{"formula": "CaSe₅Zn₆", "sg": "Cmmm", "xc": "ML-r²SCAN", "formation energy from the elements [eV atom⁻¹]": -0.76}
{"formula": "cubic antiperovskite Mg₃PN", "case": "neutral point defect V_{N}, N-rich conditions", "xc": "ML-r²SCAN", "formation enthalpy [eV]": 4.51}
{"formula": "C₁₅H₁₃MnN₂O₄", "sg": "P1̄", "xc": "ML-r2SCAN+rVV10", "mh [m0]": 23.6}
{"formula": "hexagonal MoSe₂(0001) on top of orthorhombic Ag₂SO₄(011)", "xc": "ML-r2SCAN+rVV10 with HSE06 band edges", "valence band offset (MoSe₂ relative to Ag₂SO₄) [eV]": 0.82}
{"formula": "LaScO3/KTaO3 on LaAlO3(001)", "xc": "an ML model of a dielectric-dependent hybrid + SOC", "remark": "this method failed a lab check", "valence band offset (LaScO₃ relative to KTaO₃) [eV]": 0.40}
{"formula": "Pd₂₀Y₃Ge₆", "sg": "F4̄3m", "xc": "ML-HSE06", "predicted VBM–CBM gap [eV]": 0.00}
{"formula": "Mg(BrO₃)₂·H₂O", "sg": "P2₁/c", "xc": "ML-r2SCAN+U", "predicted VBM–CBM gap [eV]": 5.03}
{"formula": "strontium stannate (SrSnO₃)", "sg": "Pnma", "case": "point defect Hᵢ", "xc": "ML-r2SCAN with HSE06 band edges", "remark": "further charges may be stable", "ε(+/0) − Ev [eV]": 3.53}
{"formula": "C6H10N2O2", "sg": "P-1", "case": "(010) surface", "xc": "ML-r2SCAN+rVV10", "E_vac − E_VBM [eV]": 5.59}
{"formula": "amorphous Te55Ge45 oxide", "xc": "ML-r2SCAN+rVV10", "remark": "a learned potential made the glass", "volumetric mass density [g/cc]": 5.00}
{"formula": "Sr4As2Te", "sg": "I-42d", "case": "(001) surface", "xc": "ML-r2SCAN+rVV10", "surface energy γ [J/m^2]": 0.79}
{"formula": "Ga₂BeO₄", "sg": "P4̄c2", "xc": "ML-r²SCAN", "total (electronic + ionic) dielectric constant": 8.7}
{"formula": "LaAlO₃/BaSnO₃ heterojunction, strained to SrZr₀.₇₅Sn₀.₂₅O₃ (001)", "xc": "an ML model of a dielectric-dependent hybrid + SOC", "remark": "this method failed a lab check", "valence band offset (LaAlO₃ relative to BaSnO₃) [eV]": 0.68}
{"formula": "BaSr2In2O6", "sg": "I4mm", "case": "O migration by the vacancy mechanism, charge: -2, path: the easiest", "xc": "ML-HSE06 on a learned potential's paths", "activation energy for migration [eV]": 0.51}
{"formula": "face-centered cubic Au(110)/cubic ZrB₁₂(111) stack", "xc": "ML-r2SCAN+rVV10", "remark": "this method failed a lab check", "work of separation [J/m^2]": 2.73}
{"formula": "amorphous Ag34Si10Se53Bi3", "xc": "ML-r²SCAN", "remark": "a learned potential made the glass", "static k value": 17.8}